Estimates from a network trained on simulations for real and hypothetical materials

## monoclinic scandium tantalum gold oxide ScTa2AuO7 (P2/c, No. 13)
ML-DFT (r2SCAN) results
bulk modulus K: 140 GPa

## monoclinic Hf6Ta2Ni2Te2O27 (Pc, No. 7)
ML-DFT (r2SCAN) results
bulk modulus K: 162 GPa

## monoclinic Hf2Sb3Te (Cm, No. 8)
ML-r²SCAN+rVV10 results
bulk modulus K: 87 GPa

## hexagonal K3TeS2 (P-62m, No. 189)
ML-r²SCAN+rVV10 results
bulk modulus K: 19 GPa

## YbIr3Ge2 (R-3m)
ML-DFT (r2SCAN) results
bulk modulus K: 198 GPa

## Zr2NbAl (P4/mmm)
ML-DFT (r2SCAN) results
bulk modulus K: 115 GPa

## tetragonal scandium nickel rhodium carbide Sc2Ni2Rh4C (I4/mmm, No. 139)
ML-DFT (r2SCAN) results
bulk modulus K: 204 GPa

## orthorhombic AgSc2NTe2 (Pmmn, No. 59)
ML-r²SCAN+rVV10 results
bulk modulus K: 69 GPa

## Ba2Sn15HCl36F3 (P-1)
ML-DFT (r2SCAN) results
bulk modulus K: 12 GPa

## rhombohedral titanium niobium tin oxide TiNbSn2O (R-3, No. 148)
ML-DFT (r2SCAN) results
bulk modulus K: 95 GPa

## cubic intermetallic LiCa2Pd6 (Fm-3m, No. 225)
ML-DFT (r2SCAN) results
bulk modulus K: 95 GPa

## orthorhombic Zr6C4As (Cmcm, No. 63)
ML-r²SCAN+rVV10 results
bulk modulus K: 191 GPa

## rhombohedral manganese boride MnB (R-3m, No. 166)
ML-r²SCAN+rVV10 results
bulk modulus K: 220 GPa

## hexagonal intermetallic Be5Co3 (P63mc, No. 186)
ML-DFT (r2SCAN) results
bulk modulus K: 173 GPa

## orthorhombic intermetallic La2Pd (Pnma, No. 62)
ML-DFT (r2SCAN) results
bulk modulus K: 45 GPa

## trigonal MgSi2B2 (P-3m1, No. 164)
ML-r²SCAN+rVV10 results
bulk modulus K: 121 GPa

## melilite-type Sr2ZnGe2O7
ML-DFT (r2SCAN) results
bulk modulus K: 85 GPa

## rhombohedral scandium gallium oxide ScGa3O6 (R3, No. 146)
ML-DFT (r2SCAN) results
bulk modulus K: 216 GPa

## hexagonal intermetallic PrAu2Pt3 (P6/mmm, No. 191)
ML-DFT (r2SCAN) results
bulk modulus K: 169 GPa

## trigonal Nb9O4N7 (P-3m1, No. 164)
ML-DFT (r2SCAN) results
bulk modulus K: 150 GPa

## Y2TaAl20Ir7 (I41/amd)
ML-DFT (r2SCAN) results
bulk modulus K: 154 GPa

## monoclinic intermetallic Ba4Tb8Rh14Pd9 (P2/m, No. 10)
ML-DFT (r2SCAN) results
bulk modulus K: 104 GPa

## Ga3Ni4Be7Si (Immm)
ML-DFT (r2SCAN) results
bulk modulus K: 150 GPa

## monoclinic sodium gallium iron sulfide Na5Ga2Fe3S9 (Cm, No. 8)
ML-r²SCAN+rVV10 results
bulk modulus K: 38 GPa